These calculated values have been blurred a little, so none is exact

Q: What does approximate HSE06 give for a complex of the B_Ga substitutional defect and the Li_Ga substitutional defect at nearest-neighbour separation in wurtzite GaN [P63mc]?
A: The thermodynamic charge transition level (0/-1) from the valence band is 1.15 eV.

Task: estimate the approximate HSE06 result for Ga on Hf's site next to Si on Hf's site in Hf0.5Zr0.5O2 in hafnia's polar orthorhombic form, with Hf and Zr in alternate (001) planes.
Answer: transition level above valence band (0/-1) 0.93 eV

Task: estimate the approximate HSE06 result for W atom at an interstitial site in charge state +1 in InP [F-43m] (zinc-blende, unpaired electrons: 1) (remark: The search reached its limit of time before it had tried every likely hop, so a lower path is likelier than usual; If the spin changes on the way, to 3 unpaired electrons, the barrier in r2SCAN could be as low as 0.95 eV; If the spin changes on the way, to 3 unpaired electrons, the barrier in HSE06 could be as low as 0.78 eV).
Answer: kinetic barrier to long-range diffusion (in all three dimensions) 0.8 eV

Task: estimate the approximate r2SCAN result for P_int^+3 in SiC (3C) (remark: In r2SCAN a form with the displaced host atom further from the guest, or the host further rearranged, lies up to 0.5 eV below the lowest compact form).
Answer: kinetic barrier to long-range diffusion (in all three dimensions) 1.87 eV

Q: What does approximate HSE06 give for a F interstitial beside Al in place of one Ga atom in crystalline InGaZnO4, with Ga and Zn ordered in rows (remark: Al_Ga–F_i(+1) can rearrange into a lower defect; Al_Ga–F_i can rearrange into a lower defect)?
A: The ε(+1/0) − E_V is 0.47 eV.

Task: estimate the approximate HSE06 result for the Mg_Hf-Mg_Hf complex in monoclinic HfO2 [P21/c].
Answer: binding energy for Mg_Hf(-2) + Mg_Hf(0) → Mg_Hf–Mg_Hf(-2) 0.74 eV

Task: estimate the approximate HSE06 result for the Cd_Ga-O_P complex in zinc-blende GaP.
Answer: fixed-charge binding energy (q = 0) 1.07 eV

Task: estimate the approximate HSE06 result for a complex of one C atom in place of a host Si atom and substitutional Hf on the Si site at nearest-neighbour separation in β-Si3N4 [P63/m].
Answer: fixed-charge binding energy (q = +1) 0.41 eV

Task: estimate the approximate HSE06 result for Ca on Ga's site next to Zn on Ga's site in beta-Ga2O3.
Answer: defect-pair binding energy for Ca_Ga(-1) + Zn_Ga(-1) → Ca_Ga–Zn_Ga(-2) -0.21 eV

Task: estimate the approximate HSE06 result for the Al_Sc-F_O pair in bixbyite Sc2O3.
Answer: binding energy (positive if they attract) (between neutral defects) -0.14 eV

Q: What does approximate HSE06 give for the first-neighbour pair formed by Mg on the Al sublattice and substitutional Zn on the Al site in α-Al2O3?
A: The binding energy evaluated at the conduction band's bottom is -0.46 eV.

Task: estimate the approximate HSE06 result for one Nb atom in place of a host Sn atom and Sb on the Sn sublattice side by side in rutile SnO2.
Answer: transition level above valence band (+2/+1) 2.93 eV

Task: estimate the approximate HSE06 result for a nearest-neighbor pair of a cadmium vacancy and substitutional silver on the cadmium sublattice in cubic CdTe (remark: Ag_Cd–v_Cd can rearrange into a lower defect).
Answer: association energy for Ag_Cd(0) + v_Cd(0) → Ag_Cd–v_Cd(0) 0.33 eV

Task: estimate the approximate HSE06 result for a complex of Si on the Al site and a H atom at an interstitial site in rhombohedral LaAlO3 [R-3c].
Answer: binding energy with the Fermi level at the conduction band's bottom 0.24 eV

Q: What does approximate HSE06 give for Na at a Mg site next to a H interstitial in rock-salt MgO?
A: The thermodynamic charge transition level (0/-2) from the valence band is 5.43 eV.

Q: What does approximate HSE06 give for the P_C-S_C pair in cubic diamond (C)?
A: The transition level above valence band (-1/-2) is 5.15 eV.

Task: estimate the approximate r2SCAN result for Al interstitial carrying total charge +1 in bulk 2H-MoS2.
Answer: diffusion barrier (within the (0 0 1) plane) 1.18 eV

Task: estimate the approximate HSE06 result for Sn on Zn's site next to a vacancy of Zn in B4 ZnO.
Answer: charge-neutral pair binding energy 5.32 eV

Q: What does approximate HSE06 give for a nearest-neighbor pair of interstitial H and a Sn_Si substitution in diamond cubic Si [Fd-3m]?
A: The binding energy with pair and constituents neutral is 0.14 eV.

Task: estimate the approximate r2SCAN result for interstitially diffusing Cu carrying total charge +1 in LiTaO3 (rhombohedral).
Answer: migration barrier (within the (0 0 1) plane) 0.62 eV

Q: What does approximate HSE06 give for the Be_B-Be_B pair in bulk hexagonal BN?
A: The E(0/-1) − E_VBM is 1.2 eV.

Q: What does approximate HSE06 give for a single N atom replacing O next to substitutional La on the Hf site in HfSiO4 [I41/amd]?
A: The E(0/-1) − E_VBM is 2.61 eV.

Q: What does approximate HSE06 give for an O atom at an interstitial site beside a Ge_Si substitution in low quartz (SiO2)?
A: The complex binding energy with E_F at the conduction band's bottom is -0.32 eV.

Q: What does approximate HSE06 give for an interstitial H atom adjacent to the O vacancy in bixbyite Y2O3?
A: The transition level below conduction band (-1/-2) is 0.24 eV.

Task: estimate the approximate HSE06 result for In occupying one Ga site directly beside the Ga vacancy in ZB GaAs (remark: In_Ga–v_Ga can rearrange into a lower defect; v_Ga can rearrange into a lower defect).
Answer: binding energy associated with In_Ga(0) + v_Ga(-3) → In_Ga–v_Ga(-3) 0.05 eV

Q: What does approximate r2SCAN give for the Ga_Ta–V_Ta complex in WC-type TaN?
A: The diffusion barrier (within the (0 0 1) plane) is 3.39 eV.

Q: What does approximate r2SCAN give for N_O–V_O pair carrying total charge +1 in garnet Y3Al5O12?
A: The diffusion barrier (in all three dimensions) is 1.56 eV.

Q: What does approximate HSE06 give for substitutional N on the O site and Ga occupying one In site side by side in bixbyite In2O3?
A: The pair binding energy (Ga_In(0) + N_O(+2) → Ga_In–N_O(+2)) is 1.08 eV.

Q: What does approximate HSE06 give for interstitial N diffusion in Ge [Fd-3m] (diamond-cubic, charge +1) (remark: The final single points moved r2SCAN's barrier by -0.13 eV, so it depends on the k-points, or on which electronic state a run finds)?
A: The migration enthalpy (in all three dimensions) is 0.56 eV.

Q: What does approximate HSE06 give for diffusing Li interstitials carrying total charge +1 in ZnSe [F-43m] (zinc-blende)?
A: The migration barrier (in all three dimensions) is 0.49 eV.

Q: What does approximate r2SCAN give for interstitial Ca atoms carrying total charge +2 in TiO2 (rutile) (remark: The test that the top is a first-order saddle didn't settle)?
A: The migration enthalpy (along [0 0 1]) is 1.53 eV.

Task: estimate the approximate r2SCAN result for O(i) in Pt (fcc).
Answer: energy barrier for diffusion (excluding formation) (in all three dimensions) 1.82 eV